Rough figures, taken from calculations and perturbed at random.

For reference, the approximate DFT-HSE06 (+1/−1) level relative to the valence band maximum for As_Te-V_Te in cadmium telluride (remark: the host may rearrange around As_Te–v_Te(-1)) is about 1.38 eV.
For Sr_Hf-W_Hf in monoclinic ordered Hf0.5Zr0.5O2 (Pc, chemically ordered alloy), we find the approximate DFT-r2SCAN (0/−1) level relative to the valence band maximum to be 2.8 eV.
Using approximate DFT-HSE06, we find that the (+3/+2) level relative to the valence band maximum for P_Si-V_O in quartz (silicon dioxide) (P3221) (remark: P_Si–v_O(+3) may not be converged; the host may rearrange around P_Si–v_O(+2)) is 0.89 eV.
Note that the approximate PBE0 (−1/−3) level relative to the valence band maximum for Li_Zn-V_Ga in monoclinic IGZO (P2/m, chemically ordered alloy) (remark: the host may rearrange around Li_Zn–v_Ga(-1); Li_Zn–v_Ga(-3) can rearrange into a lower defect; Li_Zn–v_Ga can rearrange into a lower defect) is about 2.67 eV.
Approximate PBE0 (+3/+2) level relative to the valence band maximum for Ti_Zr-V_O in monoclinic zirconium oxide: 0.37 eV.
Approximate PBE0 puts the (+2/0) level relative to the valence band maximum for O_N-V_N in orthorhombic disilicon dinitride oxide (Cmc21) at about 1.75 eV.
As for C_O-V_O in quartz (silicon dioxide) (P3221) (remark: C_O–v_O(0) has rearranged away from the named sites; C_O–v_O(-1) has rearranged away from the named sites), the (0/−1) level relative to the valence band maximum with approximate DFT-HSE06 comes out at about 4.59 eV.
Going by approximate DFT-r2SCAN, the (+1/0) level relative to the valence band maximum for Ga_Al-Hf_Al in aluminum nitride should be about 4.73 eV.
The approximate DFT-r2SCAN prediction for the (0/−1) level relative to the valence band maximum of Pt_Si-H_i in silicon is about 0.96 eV.
